Surrogate-model predictions

{"formula": "TiN(100)/HgCdTe2(100) [zincblende (110)]", "xc": "ML-predicted r²SCAN+rVV10", "remark": "this method failed a lab check: work of separation", "W_sep [J/m^2]": 0.6}
{"formula": "V(110)–BaO-terminated BaSnO3(001) (cubic perovskite structure) interface", "xc": "ML-predicted r²SCAN+rVV10", "remark": "this method failed a lab check: a work of adhesion's change between two substrates", "W_sep [J/m^2]": 1.5}
{"formula": "Zr3Al3C5(0001)/Be(10-10)", "xc": "ML-predicted r²SCAN+rVV10", "W_sep [J/m^2]": 2.6}
{"formula": "V2B3(010)/CuBSe2(110)", "xc": "ML-predicted r²SCAN+rVV10", "remark": "this method failed a lab check: work of separation", "W_sep [J/m^2]": 2.6}